Q: What does ML-r²SCAN give for LaScO3 [R3c, no. 161]?
A: The me* in the ab plane is 2.74 m0.

Task: estimate the ML-r²SCAN result for Ca4HfO6 [R-3c].
Answer: me* in the ab plane 2.23 m0

Q: What does ML-r2SCAN+rVV10 give for K4La3NpS8 [R-3m, no. 166]?
A: The me* in the ab plane is 0.60 m0.

Q: What does ML-r2SCAN+rVV10 give for Bi4O4FBr3 [P4mm, no. 99]?
A: The me* in the ab plane is 0.256 m0.

Q: What does ML-r²SCAN give for LiAgF6 [R-3, no. 148]?
A: The me* in the ab plane is 10.1 m0.

Task: estimate the ML-r²SCAN result for Ba2CsCuSe2F2 [P-4m2, no. 115].
Answer: me* in the ab plane 0.35 m0

Q: What does ML-r²SCAN give for Ca6NiN5 [P63/mcm, no. 193]?
A: The me* in the ab plane is 6.2 m0.

Q: What does ML-r²SCAN give for RbYU2O8 [R-3m]?
A: The me* in the ab plane is 4.6 m0.

Task: estimate the ML-r2SCAN+rVV10 result for BAgSe2 [P3m1, no. 156].
Answer: me* in the ab plane 0.37 m0

Task: estimate the ML-r²SCAN result for ordered Zn0.5Mg0.5F2 [I41/a, no. 88].
Answer: me* in the ab plane 0.53 m0

Task: estimate the ML-r²SCAN result for KGaPH [P3m1, no. 156].
Answer: me* in the ab plane 0.159 m0

Task: estimate the ML-r2SCAN+rVV10 result for BaAgSCl [R-3m, no. 166].
Answer: me* in the ab plane 0.34 m0

Q: What does ML-r2SCAN+rVV10 give for Rb4EuI6 [R-3c, no. 167]?
A: The me* in the ab plane is 0.45 m0.

Task: estimate the ML-r²SCAN result for Li2MgP2O7 [P42/mnm, no. 136].
Answer: me* in the ab plane 0.56 m0

Q: What does ML-r²SCAN give for RaReF6 [R-3m, no. 166]?
A: The me* in the ab plane is 20.1 m0.

Q: What does ML-r2SCAN+rVV10 give for KLi2BiCl6 [R-3, no. 148]?
A: The me* in the ab plane is 0.97 m0.